Surrogate-model predictions for possibly hypothetical materials (not first-principles results).

We ran ML-r2SCAN+D4 on TaUSe4 in P2/m, monoclinic and found that its Young's modulus is 51 GPa.

When AuRuTi14 in Cmmm, orthorhombic is calculated with ML-r2SCAN, the interband ε2 (1.5 eV) is 30.2.

When the AlP(110) (F-43m)/LuPO4(100) (I4_1/amd) heterojunction is calculated with ML-r2SCAN+rVV10 with HSE06 band edges, the conduction offset (film less substrate) is -2.53 eV.

When ordered MgSnAs0.5P1.5 in C2, monoclinic is calculated with ML-r2SCAN+rVV10 and r2SCAN, the mean longitudinal polar phonon is 41.9 meV.